The following values are all machine-learning estimates of the named functional's results, rather than calculations or measurements. Some random noise has been added.

Note that the estimated HSE06 association energy (neutral defects, positive if bound) for Pd on Ge's site next to interstitial Cr in diamond-cubic Ge (Fd-3m) is about 1.8 eV.
Result for one Al atom in an interstitial position bound to a vacancy with two S on neighbouring lattice sites in diamond cubic Si (Fd-3m), estimated HSE06 level, neutral-interstitial binding energy: 3.7 eV.
This section concerns a substitutional Na impurity at the Si site complexed with a substitutional Cu impurity at the Si site in zinc-blende SiGe (ordered arrangement of the alloy atoms), whose binding energy of the complex (neutral defects, positive = bound) in estimated HSE06 is 1.12 eV.
The predicted complex binding energy for neutral pair from neutral constituents (energy released on pairing) for the N–Sb complex (N_Ge–Sb_Ge) in α-germanium, using estimated HSE06, is 1.4 eV.
Estimated stepwise interstitial binding energy for the W_i defect attached to a vacancy decorated with four N on adjacent substitutional sites in Si (remark: all defects neutral) (estimated HSE06): 0.1 eV.
For an interstitial F atom paired with a Zn substitutional in Si, the binding energy (positive if they attract) (between neutral defects) at the estimated HSE06 level of theory is 1.2 eV.
The estimated HSE06 capture energy (drop in energy on adding one neutral interstitial to the neutral cluster) for the Zn interstitial bound to the dopant-decorated vacancy AsV in diamond cubic Si is 5.13 eV.
As for a complex of B in an interstitial position and a substitutional As impurity at the Si site in zincblende Si0.5Ge0.5 (atomically ordered alloy), the binding energy (positive if they attract) (between neutral defects) with estimated HSE06 comes out at 0.8 eV.
We consider a complex of a Ru dopant on a Ge site and the Ru interstitial (Ru_Ge–Ru_i) in zinc-blende Si0.5Ge0.5 (F-43m, ordered alloy structure), for which the estimated HSE06 pair binding energy for neutral defects (isolated defects minus complex) is 1.5 eV.
Estimated HSE06 predicts the binding energy (positive if they attract) (between neutral defects) for F on Si's site next to interstitial Mn in zinc-blende SiGe (F-43m, an ordered alloy) to be 2.2 eV.
For a vacancy of Si next to interstitial Mn in diamond cubic Si (Fd-3m), we find the estimated HSE06 association energy for neutral defects (isolated defects minus complex) to be 3.7 eV.
Checked the estimated HSE06 E_bind for neutral pair from neutral constituents (energy released on pairing) for the Au_Si-O_Si associate in diamond cubic Si (Fd-3m) and got 1.4 eV.
Here the sequential binding energy (energy with which the preformed neutral cluster holds one further neutral interstitial) for Ge (germanium) containing a single Pt interstitial attached to the vacancy-centred SiV cluster is given by estimated HSE06 as 4.2 eV.
